Estimates, from a fitted model

For each compound: ML-estimated coefficient of thermal expansion [10⁻⁶/K]; ML-estimated thermal conductivity [W/(m K)]; ML-estimated enthalpy of formation [eV/atom]
MgSi: 14.5 18 -0.10
RbYb(MoO₄)₂: 11.7 2.5 -2.58
Co1.39Zn1.61O4: 9.8 4.8 -1.46
Co₀.₁₄Zn₀.₈₆O: 5.6 11 -1.73
Mn(CN)2: 7.8 4.1 0.06
TbRe₂GaC: 7.7 12 -0.37
ErW2Ir2: 6.6 16 -0.41
Eu₂Hf₂O₇: 7.1 2.8 -3.71
Co₂MgSe₄: 11.2 2.7 -0.61
Ge₂ReCuSe₄ (space group I-42m): 9.5 2.3 -0.30
NdAlIn₂O₆: 8.6 4.3 -2.73
Ba₂Ga₂PtSO₉: 11.2 1.8 -2.26
SrIn₂GeSe₆: 11.5 0.59 -0.91
Ba₃EuTa₃Se₁₂: 13.3 0.53 -1.48
FeDySe: 13.3 2.2 -1.07
NbCoSb: 10.0 10 -0.32
Zn2Co2O5: 9.4 6.2 -1.50
YCr0.64Be0.36O3: 8.9 3.5 -3.25
Lu₂Hf₂O₇: 8.6 1.8 -3.80
Hf3SnSe8: 11.7 2.8 -1.19
S₂N: 30.5 4.6 0.40
C13O2 (space group R-3m): 9.3 38 -0.15
La₀.₄₇Bi₁.₅₃S₃: 14.8 0.64 -0.79
CaCu₃Ti₃.₈Fe₀.₂O₁₂: 9.4 3.2 -2.56
SbP3O9: 13.7 2.4 -2.17
Ba₀.₅₉Sr₀.₄₁Si₂: 12.6 14 -0.46
Lu₂Te₃: 11.2 1.9 -1.47
Re₃P₇: 6.0 18 -0.47
Li1.7898Tl0.0942Ni0.0384O: 20.5 3.7 -1.91
Cs2SiGe3S9: 18.7 0.8 -0.88
Rb₃GaAs₂: 28.6 1.0 -0.57
Li₂Lu₄WO₁₀: 10.6 2.4 -3.22